amorphous Si0.64Al0.36O1.24N0.39 / ML-r2SCAN+rVV10 (remark: a learned potential made the glass) / volumetric mass density: 2.73 g/cc
Cd2AlTaO6 (space group No. 14) / ML-DFT (r2SCAN) / B0: 206 GPa
LuFeNiGe2 (001) (space group No. 119) / ML-DFT (r2SCAN) / workfunction: 2.95 eV
Sr5As2OTe (space group Cmc21), at 300 K / ML-r2SCAN+rVV10 / monoisotopic lattice thermal conductivity: 1.16 W/mK
MgBr2 (space group No. 227) / ML-PBE0 / ε_inf: 3.12
P63/mmc Pt2B(0001) on R-3m GeSb2Te4(0001) / ML-r2SCAN+rVV10 (remark: this method failed a lab check) / work of separation: 1.42 J/m2
MgSiSO2 (space group Cc), Si and Mg on each other's sites, charge: 0 / ML-r2SCAN+U / close anti-site pair energy: 3.23 eV
Sr2Ce2Hf2ZrHg2S13 (space group I222) / ML-DFT (r2SCAN) / heat of formation: -1.78 eV atom⁻¹
MnPdCuAu (116) (space group No. 119) / ML-RPBE / DFT (RPBE) adsorption energy for H*: -0.15 eV
YSF(0001)/CaO2(001) heterojunction / ML-r2SCAN+rVV10 with HSE06 band edges / VBO (YSF relative to CaO2): 0.60 eV
AgSc(SeO4)2 (space group P21/m) / ML-DFT (r2SCAN) / conduction-band effective mass: 0.60 m_0
BaCa2Nb2RhAu2 (space group No. 186) / ML-DFT (r2SCAN) / shear modulus G: 22.9 GPa
Ba8NaNiSb4O20 (space group Cmc21), (010) surface / ML-r2SCAN+U / VBM depth below vacuum: 3.87 eV
Mn5V3Cu6Pd4W2 (021) (space group No. 21) / ML-DFT (r2SCAN) / workfunction: 4.16 eV
OsSeS (111) (space group No. 29) / ML-DFT (r2SCAN) / surface energy γ: 1.52 J/m2
KRbTaAsO6 (space group No. 2) / ML-DFT (r2SCAN) / shear modulus G: 30.3 GPa
Fe5Hf3 (space group No. 229) / ML-DFT (r2SCAN) / shear modulus G: 60 GPa
MgGaVO4 (space group No. 91) / ML-r2SCAN+U / hole effective mass mh*: 10.2 m_0
MgPb3 (space group No. 166) / ML-DFT (r2SCAN) / shear modulus G: 9.4 GPa
Al4Si33C36 (space group No. 110) / ML-HSE06 with spin-orbit coupling where it matters, averaged at 300 K, over all directions / HSE06 mean hole effective mass mh*: 0.75 m_0
Ir3Ni (10-10) (space group No. 174) / ML-DFT (r2SCAN) / r²SCAN ΔE_ads(H): -0.71 eV
BaCuO2 (space group P4/mmm) / ML-PBEsol+U (remark: without LO-TO splitting) / highest Γ-point phonon frequency: 469 1/cm
AgInH6 (space group No. 148), at 300 K / ML-DFT (r2SCAN) / monoisotopic lattice thermal conductivity: 2.13 W/mK
Mn2Au2O5 (space group No. 164), Mn/Au site exchange, charge: 0 / ML-r2SCAN+U / close anti-site pair energy: 2.05 eV
amorphous Nb0.56Ca0.23Y0.21O1.25N0.46 / ML-r2SCAN+rVV10 (remark: a learned potential made the glass) / volumetric mass density: 4.75 g/cc
Ba3MgGa3 (space group No. 59) / ML-DFT (r2SCAN) / heat of formation: -0.39 eV atom⁻¹
Bi2OS2(001) deposited on monoclinic HfO2(111), lattice match 2 / ML-r2SCAN+rVV10 (remark: this method failed a lab check) / work of separation: 0.63 J/m2
Sr5Au2Sn (space group No. 140) / ML-DFT (r2SCAN) / plasma energy: 1.89 eV
CaAg2Zn (space group No. 62) / ML-DFT (r2SCAN) / B0: 62 GPa
RbTbZnTe3 (space group Cmcm), (010) surface / ML-r2SCAN+rVV10 (remark: 4f levels left out) / VBM depth below vacuum: 3.17 eV
SrTi0.5Sn0.5O3–KSb0.25Ta0.75O3 heterointerface grown on KTa0.75Sb0.25O3(001) / an ML model of a dielectric-dependent hybrid+SOC (remark: this method failed a lab check) / VBO (SrSn0.5Ti0.5O3 relative to KTa0.75Sb0.25O3): 0.09 eV
amorphous Ge44Se35Si15Te6 / ML-r2SCAN+D3 (remark: a learned potential made the glass) / per-atom formation energy: -0.06 eV atom⁻¹